Machine-learning estimates, not calculations

- aluminum nitride, interstitial vanadium atom adjacent to chlorine on the nitrogen site: ML-predicted DFT-HSE06 (remark: shallow levels aren't counted) E(+/2+) - E_VBM 3.84 eV
- h-boron nitride, tin on the boron site adjacent to scandium on the boron site (Sn_B–Sc_B): ML-DFT-HSE06 E_bind for neutral pair from neutral constituents (positive = bound) 0.53 eV
- alumina (R-3c), V_Al-mediated Cd_Al diffusion, corundum, -3 charge state: ML-estimated DFT-r2SCAN migration barrier 2.47 eV
- C (Fd-3m), B on C's site next to Si on C's site: ML-estimated DFT-HSE06 E_bind for (B_C-Si_C)^{•} formed from B_C′ + Si_C^{×} + 2 h⁺ (positive = bound) 0.58 eV
- aluminum arsenide, interstitial tantalum diffusion, neutral: ML-predicted DFT-r2SCAN migration barrier 1.84 eV
- ordered Hf0.5Zr0.5O2 (Pc), tungsten on the hafnium site adjacent to sodium on the zirconium site (W_Hf–Na_Zr), an ordered alloy: ML-predicted DFT-HSE06 E_bind for (Na_Zr-W_Hf)′′′ formed from Na_Zr′′′ + W_Hf^{×} (positive = bound) 0.18 eV
- bixbyite indium oxide, interstitial fluorine atom adjacent to iodine on the oxygen site (F_i–I_O): estimated DFT-HSE06 E_bind for (I_O-F_i)^{•••} formed from I_O^{•••} + F_i^{×} (positive = bound) 0.99 eV
- polar orthorhombic hafnium oxide (Pca2_1), strontium on the hafnium site adjacent to sulfur on the oxygen site (Sr_Hf–S_O): ML-predicted DFT-HSE06 (remark: shallow levels aren't counted) E(0/2+) - E_VBM 1.93 eV
- 4H-silicon carbide, vanadium on the silicon site adjacent to chlorine on the silicon site: ML-estimated DFT-HSE06 (remark: shallow levels aren't counted) E(+/2+) - E_VBM 1.29 eV
- wurtzite ZnO (P63mc), B on Zn's site next to C on Zn's site: ML-estimated DFT-HSE06 (remark: shallow levels aren't counted) E_CBM - E(+/3+) 0.69 eV
- monoclinic zirconia (P2_1/c), lanthanum on the zirconium site adjacent to boron on the zirconium site (La_Zr–B_Zr): ML-DFT-HSE06 (remark: shallow levels aren't counted) E_CBM - E(0/+) 4.6 eV
- cuprite (cuprous oxide), interstitial hydrogen atom adjacent to carbon on the oxygen site (H_i–C_O): ML-predicted DFT-HSE06 (remark: shallow levels aren't counted) E(0/+) - E_VBM 0.12 eV